Rough figures, taken from calculations and perturbed at random

* monoclinic HfO2, N atom occupying an O site paired with Sr in place of one Hf atom: approximate HSE06 fixed-charge binding energy for N_O(+1) + Sr_Hf(-2) → N_O–Sr_Hf(-1) 1.33 eV
* baddeleyite (ZrO2), C substituting for O adjacent to C at a site normally held by O: approximate HSE06 (remark: C_O–C_O(+6) may not be converged; a level of C_O–C_O may be missing) binding energy (positive if they attract) (C_O(+3) + C_O(+3) → C_O–C_O(+6)) 2.64 eV
* bixbyite In2O3, interstitially diffusing Cu with charge +1: approximate HSE06 migration energy (in all three dimensions) 0.34 eV
* HfZrO4 in Pc, nearest-neighbor pair of yttrium on the zirconium site and an yttrium atom occupying a zirconium site, an ordered alloy: approximate HSE06 thermodynamic charge transition level (0/-2) from the valence band 0.83 eV